Surrogate-model predictions

According to ML-predicted r²SCAN+rVV10, hexagonal SrAg₅(0001)/rhombohedral GeSb₂Te₄(0001) (remark: this method failed a lab check: work of separation) has an interface separation energy of 0.98 J/m2.